Estimates for ideal, clean interfaces

At the ML-predicted r2SCAN+rVV10 level, the V(110)–α-cristobalite-type SiO2(001) interface (remark: this method failed a lab check: a work of adhesion's change between two substrates) shows a work of separation of 3.2 J/m².

According to ML-predicted r2SCAN+rVV10, the Fe(110)–polar orthorhombic hafnia-type ZrO2(100) interface (remark: this method failed a lab check: a work of adhesion's change between two substrates) has a work of separation of 1.9 J/m².

According to ML-predicted r2SCAN+rVV10, P63/mcm Hf5Si3(10-10) on I4/mmm VNi3(101) has a work of separation of 5.2 J/m².

According to ML-predicted r2SCAN+rVV10, P-62m Pt2Ge(11-21) on P63/mmc K3P(10-10) (remark: this method failed a lab check: work of separation) has a work of separation of 1.1 J/m².

According to ML-predicted r2SCAN+rVV10, the cubic LuPd(110)/cubic CoGa(110) interface has a work of separation of 3 J/m².

According to ML-predicted r2SCAN+rVV10, the rhombohedral LaCuO3(01-12)/cubic ScAs(100) interface has a work of separation of 4.5 J/m².

According to ML-predicted r2SCAN+rVV10, the AlB2-type ThNi2(10-11)/orthorhombic Nb2C(100) interface has a work of separation of 3.7 J/m².

At the ML-predicted r2SCAN+rVV10 level, the orthorhombic Ir2Si(001)/orthorhombic Bi2SiO5(110) interface (remark: this method failed a lab check: work of separation) shows a work of separation of 1.4 J/m².

According to ML-predicted r2SCAN+rVV10, the Rh(111)–OsB2(110) interface (remark: this method has passed no lab check, and failed one on pairs that react) has a work of separation of 4.5 J/m².

According to ML-predicted r2SCAN+rVV10, the δ-Ni2Si(001)/tetragonal TiGa3(112) interface has a work of separation of 3.2 J/m².

According to ML-predicted r2SCAN+rVV10, Os(0001) on Ta-ended TaB2(0001) (aluminium diboride structure) (remark: this method has passed no lab check, and failed one on pairs that react) has a work of separation of 6.1 J/m².

At the ML-predicted r2SCAN+rVV10 level, the Au(001)–Nb2C(01−11) interface (remark: this method has passed no lab check, and failed one on pairs that react) shows a work of separation of 3.3 J/m².

According to ML-predicted r2SCAN+rVV10, the CoAl(110)–MoN(10−10) interface (remark: this method has passed no lab check, and failed one on pairs that react) has a work of separation of 3 J/m².

At the ML-predicted r2SCAN+rVV10 level, the hexagonal Zr(0001)/palmierite-type Ba3P2O8(0001) interface (remark: this method failed a lab check: work of separation) shows a work of separation of 0.8 J/m².

At the ML-predicted r2SCAN+rVV10 level, the cubic Ir(100)/hexagonal Ti2InN(0001) interface shows a work of separation of 7.1 J/m².

According to ML-predicted r2SCAN+rVV10, the α-Al(110)/tetragonal Ta3B2(100) interface has a work of separation of 4.1 J/m².

At the ML-predicted r2SCAN+rVV10 level, the cubic SrHg(110)/hexagonal Co(10-10) interface shows a work of separation of 2.4 J/m².

At the ML-predicted r2SCAN+rVV10 level, R-3m RbLuO2(0001) on Pm-3m CsBr(110) shows a work of separation of 0.2 J/m².

At the ML-predicted r2SCAN+rVV10 level, the cubic PbSe(111)/trigonal HfSe2(0001) interface shows a work of separation of 0.3 J/m².

At the ML-predicted r2SCAN+rVV10 level, the rhombohedral PdCoO2(01-12)/tetragonal ZrSiS(001) interface shows a work of separation of 0.7 J/m².

According to ML-predicted r2SCAN+rVV10, the cubic Ir(111)/orthorhombic SrCaSi(001) interface (remark: this method failed a lab check: work of separation) has a work of separation of 3.3 J/m².

At the ML-predicted r2SCAN+rVV10 level, the TiSi2(001) [Fddd]/cubic Pd3Sn(111) interface shows a work of separation of 3.3 J/m².

According to ML-predicted r2SCAN+rVV10, the hexagonal C(0001)/cubic HfRu(110) interface has a work of separation of 1 J/m².

At the ML-predicted r2SCAN+rVV10 level, the rhombohedral Y2C(10-14)/hexagonal SrAg5(10-10) interface shows a work of separation of 1.9 J/m².